Surrogate-model predictions

* β-gallium oxide (C2/m), C_i-As_Ga associate: estimated hybrid DFT (HSE06) pairing energy (isolated defects minus complex) for Fermi level at the conduction band minimum 1.1 eV
* zinc-blende gallium arsenide (F-43m), Lu_Ga-Cu_Ga associate: surrogate hybrid DFT (HSE06) pairing energy (isolated defects minus complex) for (Cu_Ga–Lu_Ga)′′ formed from Cu_Ga′′ + Lu_Ga× 0.06 eV
* monoclinic ordered Hf0.5Zr0.5O2 (Pc), S_O-As_Hf associate, an ordered alloy: estimated hybrid DFT (HSE06) pairing energy (isolated defects minus complex) for neutral defects 1.1 eV
* wurtzite gallium nitride (P63mc), O_N-Ag_Ga associate: ML-hybrid DFT (HSE06) pairing energy (isolated defects minus complex) for (Ag_Ga–O_N)× formed from Ag_Ga′ + O_N• 1.18 eV
* diamond cubic Si (Fd-3m), C on Si's site next to interstitial vanadium (V, which isn't a vacancy): estimated hybrid DFT (HSE06) pairing energy (isolated defects minus complex) for (C_Si–vanadium_i)•• formed from C_Si× + vanadium_i•• -0.03 eV
* baddeleyite (zirconia), Si_Zr-In_Zr associate: estimated hybrid DFT (HSE06) pairing energy (isolated defects minus complex) for Fermi level in the middle of the gap 0.37 eV
* bixbyite indium oxide, Na_i-P_In associate: ML-hybrid DFT (HSE06) pairing energy (isolated defects minus complex) for (P_In–Na_i)• formed from P_In× + Na_i• 0.55 eV
* monoclinic hafnium oxide (P21/c), Te_O-Sr_Hf associate: ML-hybrid DFT (HSE06) pairing energy (isolated defects minus complex) for (Sr_Hf–Te_O)•• formed from Sr_Hf′′ + Te_O•••• 3.08 eV
* 2H-molybdenum disulfide, Te_S-Mg_Mo associate: estimated hybrid DFT (HSE06) pairing energy (isolated defects minus complex) for (Mg_Mo–Te_S)′′ formed from Mg_Mo′′ + Te_S× 0.28 eV
* 4H-silicon carbide, Si_C-Ge_C associate: ML-estimated hybrid DFT (HSE06) pairing energy (isolated defects minus complex) for Fermi level at the conduction band minimum -0.14 eV
* α-quartz silica, Na_i-F_i associate: ML-predicted hybrid DFT (HSE06) pairing energy (isolated defects minus complex) for (F_i–Na_i)• formed from F_i× + Na_i• 0.25 eV
* zinc-blende Si0.5Ge0.5 (F-43m), Na_i-Be_Ge associate, an ordered alloy: estimated hybrid DFT (HSE06) pairing energy (isolated defects minus complex) for neutral defects 1.91 eV
* theta-Al2O3 (C2/m), Fe on Al's site next to Lu on Al's site: estimated hybrid DFT (HSE06) pairing energy (isolated defects minus complex) for neutral defects 0.1 eV
* zinc-blende InP (F-43m), Te on P's site next to Zr on In's site: ML-predicted hybrid DFT (HSE06) pairing energy (isolated defects minus complex) for (Te_P–Zr_In)•• formed from Te_P• + Zr_In• -0.38 eV
* zinc-blende GaP (F-43m), Se on P's site next to interstitial Mn: estimated hybrid DFT (HSE06) pairing energy (isolated defects minus complex) for (Se_P–Mn_i)•• formed from Se_P• + Mn_i• -0.34 eV
* alpha-quartz GeO2 (P3121), B on Ge's site next to interstitial H: ML-estimated hybrid DFT (HSE06) pairing energy (isolated defects minus complex) for Fermi level at the conduction band minimum 0.29 eV
* beta-silicon nitride, P_Si-Ga_N associate: estimated hybrid DFT (HSE06) pairing energy (isolated defects minus complex) for (Ga_N–P_Si)••• formed from Ga_N•• + P_Si• -0.07 eV
* cubic MgO (magnesium oxide) (Fm-3m), Ti_Mg-Al_Mg associate: surrogate hybrid DFT (HSE06) pairing energy (isolated defects minus complex) for (Al_Mg–Ti_Mg)••• formed from Al_Mg• + Ti_Mg•• -0.72 eV
* wurtzite ZnO (P63mc), As on O's site next to Li on Zn's site: surrogate hybrid DFT (HSE06) pairing energy (isolated defects minus complex) for (As_O–Li_Zn)• formed from As_O• + Li_Zn× 2.06 eV
* wurtzite aluminum nitride, W_Al-Ga_Al associate: surrogate hybrid DFT (HSE06) pairing energy (isolated defects minus complex) for (Ga_Al–W_Al)× formed from Ga_Al× + W_Al× -0.02 eV
* cubic diamond (carbon), F_C-Bi_C associate: estimated hybrid DFT (HSE06) pairing energy (isolated defects minus complex) for neutral defects 6.45 eV
* InGaZnO4 (P2/m), Ba on Zn's site next to interstitial N, an ordered alloy: ML-estimated hybrid DFT (HSE06) pairing energy (isolated defects minus complex) for (Ba_Zn–N_i)••• formed from Ba_Zn• + N_i•• -0.05 eV
* rutile tin dioxide (P42/mnm), Sb_Sn-Be_Sn associate: estimated hybrid DFT (HSE06) pairing energy (isolated defects minus complex) for (Be_Sn–Sb_Sn)× formed from Be_Sn′ + Sb_Sn• 0.66 eV
* h-BN (P63/mmc), Ag on B's site next to C on N's site: ML-predicted hybrid DFT (HSE06) pairing energy (isolated defects minus complex) for (Ag_B–C_N)′′′ formed from Ag_B′′ + C_N′ -1.67 eV